Compound & Method & Remark & Barrier height Φ_Bn [eV] \\
\hline
TiCu on InAlAs2(110) & ML-r2SCAN with HSE06 band edges & this method failed a lab check & 0.35 \\
interface between NbRh3 and Si(001) & ML-r2SCAN with HSE06 band edges & this method failed a lab check & 0.60 \\
WIr on In2AsP(001) & ML-r2SCAN with HSE06 band edges & this method failed a lab check & 0.04 \\
Ni2In on GaN(0001) & ML-r2SCAN with HSE06 band edges & this method failed a lab check & 0.83 \\
interface between Ca3Au and Ge(111) & ML-r2SCAN with HSE06 band edges & this method failed a lab check & 0.44 \\
interface between Cu2Sb and Si(001) & ML-r2SCAN with HSE06 band edges & this method failed a lab check & 0.47 \\
interface between Ta2B and InAlAs2(110) & ML-r2SCAN with HSE06 band edges & this method failed a lab check & 0.40 \\
interface between Hf5Ga3 and O-terminated diamond(110) & ML-r2SCAN with HSE06 band edges & this method failed a lab check & 3.13 \\
Al on ZnO(0001) & ML-r2SCAN with HSE06 band edges & this method failed a lab check & -0.60 \\
Fe5Si3 on GaAs(001) & ML-r2SCAN with HSE06 band edges & this method failed a lab check & 0.65 \\
interface between CaAg and CdZnTe2(110) & ML-r2SCAN with HSE06 band edges & this method failed a lab check & 0.10 \\
interface between MoNi4 and AlGaSb2(001) & ML-r2SCAN with HSE06 band edges & this method failed a lab check & 0.54 \\
interface between ScAg4 and SiGe(001) & ML-r2SCAN with HSE06 band edges & this method failed a lab check & 0.35 \\
interface between TaRh3 and H-terminated diamond(001) & ML-r2SCAN with HSE06 band edges & this method failed a lab check & 4.65 \\
interface between SnP3 and AlN(0001) & ML-r2SCAN with HSE06 band edges & this method failed a lab check & 2.11 \\
interface between ErH2 and Si(110), with Zn segregated at the interface & ML-r2SCAN with HSE06 band edges & this method failed a lab check; 4f levels left out & 0.37 \\